Estimates, from a fitted model

For each compound: ML-estimated band gap [eV]; ML-estimated Debye θ [K]; ML-estimated highest Γ-point phonon frequency [cm⁻¹]; ML-estimated coefficient of thermal conductivity [W/(m K)]
Pr0.05Au0.95H6S2NO9: 2.97, 250, 3017, 1.25
Ga9Na3Si7S29: 3.56, 297, 575, 1.47
GaAs0.62P0.38: 1.88, 372, 360, 17.5
CrBi0.8Y1.2I2O11: 2.45, 280, 928, 1.14
Ta0.9Sb0.1NO: 2.23, 435, 911, 4.23
AgTlSiSe3: 1.84, 151, 454, 0.322
K4Si2ZnSe6: 2.90, 185, 484, 0.72
HgTl2SiSe4: 1.51, 131, 426, 0.329
SnInAsS: 0.60, 201, 274, 3.20
Au3NbS4: 1.87, 176, 414, 1.48
I4/mmm Ba2CoK2(SeO)2: 1.85, 197, 515, 1.28
MgPBr3: 3.20, 177, 457, 1.65
Ba0.5436Sr1.2684H2.618Br: 3.15, 269, 1030, 1.61
Er3LaS6: 2.31, 280, 338, 1.51
Ba2Sb2Te3O2: 1.17, 181, 558, 0.94
PrTlS2: 2.01, 202, 236, 1.19
Co3In2Y3O12: 1.79, 484, 701, 4.55
BaAlSn0.3Si0.7H: 0.60, 329, 1194, 3.07
Cu0.05Ag1.95HgI4: 2.30, 84.7, 148, 0.340
Zn0.4Mg0.6Ga2O4: 4.84, 578, 736, 8.2
Ga2Cs2Te5: 1.40, 128, 240, 0.67
EuRbGeO4: 3.37, 303, 794, 3.37
EuCdSnSe4: 1.93, 177, 228, 0.91
Ag2ZnGeSe4: 1.61, 197, 273, 0.59